- Ge9Se7S14 in P41: ML-r²SCAN+rVV10 bulk modulus B0 17.9 GPa
- Pt3MgCa2 in R-3m: ML-DFT (r2SCAN) bulk modulus B0 105 GPa
- Sn3Co2La9 in P-3m1: ML-DFT (r2SCAN) bulk modulus B0 44.5 GPa
- CdTl2O2 in C2/c: ML-DFT (r2SCAN) bulk modulus B0 27.5 GPa